These calculated values have been blurred a little, so none is exact

approximate HSE06 run on m-ZrO2, scandium substituting for zirconium paired with silicon substituting for zirconium (remark: the host may rearrange around Sc_Zr–Si_Zr(+1)) finished: ε(+1/0) referenced to the valence band edge = 0.69 eV